Surrogate-model predictions

surrogate HSE06 gives the Ga_Al-Cr_i complex in wurtzite AlN [P63mc] a binding energy (positive if they attract) (Ga_Al(0) + Cr_i(+3) → Ga_Al–Cr_i(+3)) of 0.04 eV.
surrogate HSE06 gives a nearest-neighbor pair of a Ba_Hf substitution and Al substituting for Hf in Hf0.5Zr0.5O2 in hafnia's polar orthorhombic form, with Hf and Zr in alternate (001) planes (remark: shallow levels aren't counted) a -1/-3 charge-state transition energy above the VBM of 2.1 eV.
ML-HSE06 gives Ta on interstitial sites in charge state +1 in ZrO2 [P21/c] (monoclinic) a migration barrier of 2.74 eV.
ML-estimated HSE06 gives Ge on Y's site next to Mg on Y's site in cubic Y2O3 a binding energy of the +1 complex of 0.57 eV.